These calculated values have been blurred a little, so none is exact.

If you need the E(0/-3) - E$_{VBM}$ for the $\mathrm{V_{Sr}}$–$\mathrm{Al_{Ti}}$ complex in antiferrodistortive SrTiO$_3$ (remark: sensitive to the host's soft mode; the perfect host can distort, which the reference lacks; the host may rearrange around Al_Ti–v_Sr(0)), approximate HSE06 hybrid DFT gives 0.89 eV.
Based on approximate PBE0, the E(+3/+2) - E$_{VBM}$ for the $\mathrm{O_{i}}$–$\mathrm{Si_{La}}$ complex in hexagonal La$_2$O$_3$ is estimated at about 1.42 eV.
Going by approximate HSE06 hybrid DFT, the E(+2/0) - E$_{VBM}$ for the $\mathrm{V_{O}}$–$\mathrm{Mg_{Hf}}$ complex in ordered Hf$_{0.5}$Zr$_{0.5}$O$_2$ (Pc, an ordered alloy) (remark: the host may rearrange around Mg_Hf–v_O(+2); a lower state of Mg_Hf–v_O(+2) may be missing) should be 1.2 eV.
[approximate HSE06 hybrid DFT] The E(+1/-1) - E$_{VBM}$ for the $\mathrm{V_{O}}$–$\mathrm{Ti_{Hf}}$ complex in HfO$_2$ (Pca2$_1$) is 3.91 eV.
Estimated E(-2/-4) - E$_{VBM}$ for Mg on Hf's site next to Mg on Hf's site in HfO2 (Pca21) (remark: Mg_Hf–Mg_Hf(-4) may not be converged) (approximate r2SCAN meta-GGA): about 1.09 eV.
Modelling the $\mathrm{V_{Ge}}$–$\mathrm{Sb_{Ge}}$ complex in rutile GeO$_2$ (P4$_2$/mnm) (remark: the host may rearrange around Sb_Ge–v_Ge(+1); the host may rearrange around Sb_Ge–v_Ge(0)) with approximate PBE0, one finds that the E(+1/0) - E$_{VBM}$ is 1.6 eV.
Approximate PBE0 E(+1/0) - E$_{VBM}$ for the $\mathrm{F_{O}}$–$\mathrm{C_{O}}$ complex in alpha-quartz SiO$_2$ (remark: C_O–F_O(+1) has rearranged away from the named sites; C_O–F_O(0) has rearranged away from the named sites): 1.19 eV.
For N on O's site next to Sc on Hf's site in HfO2 (Pca21), the E(+3/+2) - E$_{VBM}$ expected from approximate HSE06 hybrid DFT is 2.02 eV.
For the $\mathrm{Sn_{Ga}}$–$\mathrm{Sn_{Ga}}$ complex in GaN, we find the approximate r2SCAN meta-GGA E(+2/+1) - E$_{VBM}$ to be about 2.55 eV.
System: the $\mathrm{Y_{Hf}}$–$\mathrm{N_{O}}$ complex in ordered Hf$_{0.5}$Zr$_{0.5}$O$_2$ (Pc, an ordered alloy) (remark: N_O–Y_Hf(+1) is lower with its parts further apart); functional: approximate HSE06 hybrid DFT; E(+2/+1) - E$_{VBM}$: about 1.62 eV.
System: $\mathrm{Ta_{Hf}}$ in HfO$_2$ (Pca2$_1$) (remark: some electrons of Ta_Hf(-4) may be the host's own; some electrons of Ta_Hf(-5) may be the host's own; Ta_Hf(-5) may not be converged); functional: approximate HSE06 hybrid DFT; E(-4/-5) - E$_{VBM}$: about 5.8 eV.
The table lists the approximate r2SCAN meta-GGA E(+6/+4) - E$_{VBM}$ for Al on Ti's site next to N on O's site in anatase TiO2 (I41/amd) (remark: Al_Ti–N_O(+6) may not be converged) as about 1.1 eV.
This section concerns the $\mathrm{H_{i}}$–$\mathrm{Ge_{Al}}$ complex in AlN, whose E(+2/0) - E$_{VBM}$ in approximate HSE06 hybrid DFT is 2.9 eV.
We consider the $\mathrm{O_{i}}$–$\mathrm{Ti_{Ga}}$ complex in beta-Ga$_2$O$_3$ (C2/m), for which the approximate r2SCAN meta-GGA E(+2/+1) - E$_{VBM}$ is -0.68 eV.
